ML estimates for possibly hypothetical materials.

ML-r2SCAN+rVV10 run on ISV (P2₁/m) finished: bulk modulus = 29.0 GPa
ML-DFT (r2SCAN) run on IrRh₅ (C2/m), (001) surface finished: surface energy γ = 2.67 J m⁻²
ML-G0W0 with spin-orbit coupling run on BiLiSe₂ (C2/c) finished: predicted VBM–CBM gap = 0.79 eV
ML-r2SCAN+rVV10 run on Cu2MoS4 (I-42m), neutral Cu vacancy, Cu-rich finished: formation energy = 1.65 eV